Estimates, from a fitted model

For each compound: ML-estimated Debye temperature [K]; ML-estimated mean atomic volume [Å³]; ML-estimated thermal conductivity k [W/(m K)]; ML-estimated bulk modulus [GPa]; ML-estimated enthalpy of formation from the elements [eV/atom]
Nb0.9Ti0.1: 262, 18.02, 22.7, 160, -0.04
Cs2Mn0.95Mg0.05Se2: 136, 36.7, 0.71, 20, -1.27
La0.1Gd0.9: 169, 33.4, 6.1, 36, -0.10
LaPt0.2Si1.8: 364, 21.6, 7.0, 90, -0.83
TaRu0.9Mn0.1Si: 332, 14.57, 4.15, 240, -0.64
Zn0.9Fe0.1Se: 261, 22.7, 4.14, 62, -0.80
AsSbS: 232, 24.2, 1.44, 36, -0.18
PtBiS: 201, 21.1, 8.5, 100, -0.36